compound  functional  ΔE_v (film relative to the substrate) [eV]
tetragonal Bi2O2Se(103) on top of cubic MgS(100)  ML-r²SCAN+rVV10 with HSE06 band edges  0.3
ferroelectric orthorhombic HfO2(100) on top of chalcopyrite CuBS2(103)  ML-r²SCAN+rVV10 with HSE06 band edges  -3.0
cubic KZnF3(110) on top of hexagonal InGaO3(11-20)  ML-r²SCAN+rVV10 with HSE06 band edges  -1.0
R3m BaTiO3(11-20) on P-421m BaS3(001)  ML-r²SCAN+rVV10 with HSE06 band edges  -1.4
hexagonal ZnO(0001)B on top of rock-salt LiI(110), lattice match 3  ML-r²SCAN+rVV10 with HSE06 band edges  -1.0
Fm-3m Mg2Sn(110) on I41/a ZrGeO4(001)  ML-r²SCAN+rVV10 with HSE06 band edges  5.0
monoclinic Bi2Se3O10(100) on top of rhombohedral Ge4As2Te7(0001)  ML-r²SCAN+rVV10 with HSE06 band edges  -4.3
P-3m1 MgI2(01-11) on Pm-3m SrTiO3(100)  ML-r²SCAN+rVV10 with HSE06 band edges  1.8
Fdd2 PtF4(100) on P42/nmc HfO2(100), fit 2  ML-r²SCAN+rVV10 with HSE06 band edges  -0.5
loellingite FeAs2(010) on top of tetragonal HgCdTe2(100) [zincblende (110)]  ML-r²SCAN+rVV10 with HSE06 band edges  -0.3
P42/nmc HfO2(001) on P4/nmm CaHCl(001)  ML-r²SCAN+rVV10 with HSE06 band edges  -1.6
cubic HfO2(111) on top of tetragonal BiOI(001)  ML-r²SCAN+rVV10 with HSE06 band edges  -0.7
Cmcm SnSe(010) on Pn-3m Cu2O(111)  ML-r²SCAN+rVV10 with HSE06 band edges  0.5
ε-GaSe(0001) on top of α-BiNbO4(010)  ML-r²SCAN+rVV10 with HSE06 band edges  0.4
P42/mnm MgF2(100) on Cmc21 Rb2S3(100)  ML-r²SCAN+rVV10 with HSE06 band edges  -5.6
tetragonal SnO(001) on top of cubic InP(110)  ML-r²SCAN+rVV10 with HSE06 band edges  0.6